According to ML-r2SCAN+rVV10, trigonal HgU2I6 (mercury uranium iodide) (P-31m) has a mean electron mass of 4.2 m_e.
According to ML-r2SCAN, a (10-10)-oriented surface of hexagonal TiBe2 intermetallic (P63/mmc) has a surface energy of 2.57 J/m2.
According to ML-HSE06 on a learned potential's paths, Na migration by the vacancy mechanism in Na3Mg6In3Sn6Sb16 (I-4) (charge: 3, path: the easiest) has a migration barrier of 0.84 eV.
According to ML-r2SCAN, Ba6Hf3Ga7O20 (R-3m) has a bulk modulus of 118 GPa.
According to ML-r2SCAN, B14Co41Ta45 metallic glass (remark: a learned potential made the glass) has a density of 13.51 g/cm³.
According to ML-r2SCAN+rVV10, orthorhombic Y3Ru2Ge3 (yttrium ruthenium germanide) (Cmcm) has a bulk modulus of 113 GPa.
According to ML-r2SCAN+rVV10, Pt(001) on VC(110) (rock salt structure) (remark: this method failed a lab check) has a work of separation of 4.76 J/m².
At the ML-r2SCAN+rVV10 level, a-B0.48Al0.35Ge0.17OxNy (N/(N+O) = 0.38) (remark: a learned potential made the glass) shows a density of 2.91 g/cm³.
At the ML-r2SCAN+rVV10 with HSE06 band edges level, Fddd Ag2SeO4(011) on P42/mnm GeO2(100), fit 2 shows a valence offset (film less substrate) of 1.60 eV.
At the ML-r2SCAN+rVV10 with HSE06 band edges level, the monoclinic PrNbO4(010)/cubic Cs2PtCl6(110) heterojunction (remark: 4f levels left out) shows a valence offset (film less substrate) of 0.12 eV.
According to ML-HSE06, amorphous Sb89Y11 oxide (remark: a learned potential made the glass) has a predicted gap with tail states of 3.52 eV.
According to ML-r2SCAN, monoclinic KLiPuO3 (potassium lithium plutonium oxide) (P21/m) has a mean electron mass of 12.1 m_e.